Compound  Space group  Theory  Compression modulus [GPa]
RaSrTi2O6  P1  ML-r²SCAN  114